Estimated by a model fitted to DFT

I4/mcm Hf2Si(001) on P4/mmm Ba2Nb5O9(001) by ML-estimated r2SCAN+rVV10 → work of separation 2.93 J m⁻²
Pmn21 WTe2(001) on P63/mmc NiSb(0001) by ML-estimated r2SCAN+rVV10 → work of separation 1.39 J m⁻²
R-3m MoB2 (01-12) covered by I4/mmm Gd2BiO2 (101) by ML-estimated r2SCAN+rVV10 → work of separation 2.33 J m⁻²
Pm-3m TiIr3 (111) covered by Im-3m Na (110) by ML-estimated r2SCAN+rVV10 → work of separation 1.62 J m⁻²